Estimated by a model fitted to DFT

{"formula": "orthorhombic Ag3Sn(001) with a hexagonal Ru2B3(10-12) overlayer", "xc": "estimated r2SCAN+rVV10", "work of separation [J m-2]": 2.79}
{"formula": "cubic Ge(110) with a tetragonal Dy2O2Te(103) overlayer", "xc": "estimated r2SCAN+rVV10", "work of separation [J m-2]": 1.02}
{"formula": "zinc-blende ZnTe(100) with a cubic BeSe(110) overlayer", "xc": "estimated r2SCAN+rVV10", "work of separation [J m-2]": 0.35}
{"formula": "orthorhombic LaOS(110) with a β-W(111) overlayer", "xc": "estimated r2SCAN+rVV10", "remark": "this method failed a lab check: work of separation", "work of separation [J m-2]": 2.65}
{"formula": "C49 ZrSi2(021) with a tetragonal WB(001) overlayer", "xc": "estimated r2SCAN+rVV10", "work of separation [J m-2]": 2.99}
{"formula": "monoclinic Ga2O3(100) with a pyrite-type PdAs2(100) overlayer", "xc": "estimated r2SCAN+rVV10", "remark": "this method failed a lab check: work of separation", "work of separation [J m-2]": 0.4}
{"formula": "P6222 NbGe2(10-11) on R-3m KSmS2(0001)", "xc": "estimated r2SCAN+rVV10", "remark": "this method failed a lab check: work of separation", "work of separation [J m-2]": 0.32}
{"formula": "L12 CuAu3(111) with a cubic CoGa(110) overlayer", "xc": "estimated r2SCAN+rVV10", "work of separation [J m-2]": 2.55}
{"formula": "Pm-3m LaCd(110) on R-3m MoB2(01-12)", "xc": "estimated r2SCAN+rVV10", "work of separation [J m-2]": 2.74}
{"formula": "Pm-3m ZrIr3(100) on R-3m KYS2(10-14)", "xc": "estimated r2SCAN+rVV10", "remark": "this method failed a lab check: work of separation", "work of separation [J m-2]": 1.7}
{"formula": "rhombohedral Ti5Al2C3(0001) with an orthorhombic SrSn(001) overlayer", "xc": "estimated r2SCAN+rVV10", "work of separation [J m-2]": 2.01}
{"formula": "P42/m PdS(110) on F-43m CdTe(110)", "xc": "estimated r2SCAN+rVV10", "work of separation [J m-2]": 0.61}